Machine-learning estimates, not calculations

Task: estimate the ML-predicted hybrid DFT (HSE06) result for Ni on Hf's site next to interstitial Mn in monoclinic HfO2 (P21/c).
Answer: binding energy of the complex (positive = bound) for (Ni_Hf-Mn_i)[+] from Ni_Hf[2−] + Mn_i[3+] 2.85 eV